Machine-learning estimates for real and hypothetical materials.

ML-r2SCAN meta-GGA run on C12H13N7O3 in No. 4 finished: zero-point vibrational energy (ZPVE) = 205 meV atom⁻¹
ML-r2SCAN+rVV10 and r2SCAN run on thallium magnesium indium sulfide TlMg4In7S16 in No. 10 finished: electron polaron mass = 0.251 mₑ
ML-r2SCAN+U shifted to the HSE06 gap run on indium chromium sulfide InCrS4 in No. 144 finished: direct absorption onset at α = 10 μm⁻¹ = 1.85 eV
ML-r2SCAN+rVV10 run on amorphous Se81Ge15Sb4 (remark: a learned potential made the glass) finished: mean number of nearest neighbours = 2.3
ML-r2SCAN shifted to the HSE06 gap run on TlPb2P5O15 in No. 7 finished: α_direct at λ = 589 nm = 0.0 per μm
ML-r2SCAN meta-GGA run on Mo3PtB3 in Cmcm finished: predicted band gap including spin-orbit coupling = 0.00 eV
ML-r2SCAN+rVV10 run on yttrium selenide Y3Se4 in No. 111 finished: ε″ (interband, 1 eV) = 3.23
ML-r2SCAN+rVV10 run on copper zinc germanide Cu6ZnGe in No. 123 finished: cell volume per atom = 12.1 Å³ per atom
ML-r2SCAN+rVV10 run on lanthanum zirconium selenide La2ZrSe5 in No. 62 finished: vibrational free energy F_vib at T = 1000 K = -446 meV atom⁻¹
ML-r2SCAN meta-GGA run on copper indium selenide Cu3In2Se6 in No. 122 finished: min. plasma freq. = 2.37 eV
ML-r2SCAN meta-GGA run on AgTiNi4Ga2 in P-6m2 finished: ε″ (interband, 1 eV) = 28.6
ML-r2SCAN+U run on Mg3PtV4F16 in Cmmm finished: largest atom-resolved magnetic moment = 2.18 Bohr magnetons
ML-r2SCAN meta-GGA run on Eu2Ga3CuSnTe3 in No. 42 finished: B = 48 GPa
ML-r2SCAN meta-GGA run on cesium potassium beryllium hydride CsKBeH4 in No. 11 finished: m*_DOS (electrons) = 1.58 mₑ
ML-r2SCAN with HSE06's shift run on amorphous Si54C46 oxynitride with 5% N (remark: a learned potential made the glass; this method failed a lab check) finished: refractive index n at λ = 633 nm = 1.512
ML-r2SCAN meta-GGA run on Ca3Ni7Pd2 in R-3m finished: ε″ (interband, 0.75 eV) = 57